Estimated by a model fitted to DFT

According to ML-HSE06, the N interstitial next to the B_C substitutional defect in 4H-SiC (space group P63mc) (remark: shallow levels aren't counted) has a E(0/-1) − E_VBM of 2.34 eV.
According to surrogate HSE06, scandium on the indium site paired with interstitial fluorine in c-In2O3 (remark: shallow levels aren't counted) has a E(+1/0) − E_VBM of 0.49 eV.
At the surrogate HSE06 level, the first-neighbour pair formed by one Mg atom in place of a host Al atom and one B atom in place of a host Al atom in α-Al2O3 (remark: shallow levels aren't counted) shows a transition level above valence band (0/-1) of 1.46 eV.
According to ML-estimated HSE06, an empty O lattice site and the Mn interstitial on neighbouring sites in polar orthorhombic HfO2 (remark: shallow levels aren't counted) has a transition level above valence band (+6/+5) of 1.14 eV.